Predictions of a model fitted to DFT for possibly hypothetical materials (not first-principles results):

| Crystal | Method | Result |
|---|---|---|
| F-43m InAs(110) on Pnna GeAsSe(001) | ML-r2SCAN+rVV10 with HSE06 band edges | valence band discontinuity ΔE_v (positive if higher in InAs) 1.01 eV |
| Fm-3m BaSe(100) on Pnma LaBO3(011) | ML-r2SCAN+rVV10 with HSE06 band edges | valence band discontinuity ΔE_v (positive if higher in BaSe) 2.25 eV |
| tetragonal tin monoxide (001) deposited on antiferroelectric lead zirconate (001) | ML-r2SCAN+rVV10 with HSE06 band edges | valence band discontinuity ΔE_v (positive if higher in SnO) 1.36 eV |
| I41/amd SrCu2O2(100) on Pcca BiGaO3(010) | ML-r2SCAN+rVV10 with HSE06 band edges | valence band discontinuity ΔE_v (positive if higher in SrCu2O2) 1.22 eV |
| tetragonal germanium dioxide (101) deposited on rhombohedral alumina (01-12) | ML-r2SCAN+rVV10 with HSE06 band edges | valence band discontinuity ΔE_v (positive if higher in GeO2) 0.93 eV |
| rhombohedral boron subphosphide (01-12) deposited on ReO3-type uranium trioxide (110) | ML-r2SCAN+rVV10 with HSE06 band edges | valence band discontinuity ΔE_v (positive if higher in B6P) 0.79 eV |
| Cmcm Sr2Ta2O7(010) on P-3m1 ZrS2(0001) | ML-r2SCAN+rVV10 with HSE06 band edges | valence band discontinuity ΔE_v (positive if higher in Sr2Ta2O7) -0.44 eV |
| Fm-3m CaF2(111) on Cmc21 Al4CO4(110) | ML-r2SCAN+rVV10 with HSE06 band edges | valence band discontinuity ΔE_v (positive if higher in CaF2) -3.68 eV |